Neural-network predictions for real and hypothetical materials.

We ran ML-r²SCAN on ScRu on H-terminated diamond(111) and found that its specific interfacial energy is 0.36 J/m^2.
We ran ML-r²SCAN on an AuAl2 contact to Si(001), with segregated S and found that its specific interfacial energy is 0.84 J/m^2.
When a VP contact to Ga2AsSb(110) is calculated with ML-r²SCAN, the specific interfacial energy is 1.44 J/m^2.
We ran ML-r²SCAN on PtIn2 on diamond(001) and found that its specific interfacial energy is 4.83 J/m^2.
We ran ML-r²SCAN on a TiSe contact to InGaP2(110) and found that its specific interfacial energy is 0.64 J/m^2.
We ran ML-r²SCAN on a V contact to ZnS(001) and found that its specific interfacial energy is 0.05 J/m^2.
When a Tm contact to ZnO(0001) is calculated with ML-r²SCAN, the specific interfacial energy is -7.10 J/m^2.
We ran ML-r²SCAN on a VB2 contact to AlSb(110) and found that its specific interfacial energy is 1.43 J/m^2.
We ran ML-r²SCAN on VP4 on AlGaN2(0001) and found that its specific interfacial energy is 1.62 J/m^2.
We ran ML-r²SCAN on an AuPb2 contact to SiGe(110) and found that its specific interfacial energy is 0.73 J/m^2.
When a PdGe contact to InGaP2(110) is calculated with ML-r²SCAN, the specific interfacial energy is 0.74 J/m^2.
We ran ML-r²SCAN on a Hf4CuSi4 contact to GaP(110) and found that its specific interfacial energy is 0.62 J/m^2.
We ran ML-r²SCAN on a CoGa3 contact to H-terminated diamond(001) and found that its specific interfacial energy is 1.18 J/m^2.
We ran ML-r²SCAN on Cu2As on diamond(001) and found that its specific interfacial energy is 3.93 J/m^2.
When a TaNi3 contact to AlSb(110) is calculated with ML-r²SCAN, the specific interfacial energy is 0.74 J/m^2.
When Pt3Si on AlN(10-10) is calculated with ML-r²SCAN, the specific interfacial energy is 1.58 J/m^2.
We ran ML-r²SCAN on a ScIr contact to CdSe(10-10) and found that its specific interfacial energy is 0.00 J/m^2.
We ran ML-r²SCAN on a BeAu contact to GaSb(110) and found that its specific interfacial energy is 0.72 J/m^2.
When a ZrN contact to CdTe(001) is calculated with ML-r²SCAN, the specific interfacial energy is 1.04 J/m^2.
When a Ni2Ga3 contact to 3C-SiC(001) is calculated with ML-r²SCAN, the specific interfacial energy is 1.82 J/m^2.
When a Ti3Cu4 contact to GaN(000-1) is calculated with ML-r²SCAN, the specific interfacial energy is -0.23 J/m^2.
We ran ML-r²SCAN on a Ni2In3 contact to diamond(111) and found that its specific interfacial energy is 3.92 J/m^2.
When YIr on diamond(001) is calculated with ML-r²SCAN, the specific interfacial energy is 3.23 J/m^2.
We ran ML-r²SCAN on ScIn3 on ZnO(0001) and found that its specific interfacial energy is -2.97 J/m^2.